Learned estimates of DFT results for known or invented materials (not simulated directly).

Q: What does ML-DFT (r2SCAN) give for tetragonal Na5ZnO2P [P4/mmm]?
A: The estimated band-gap energy is 1.2 eV.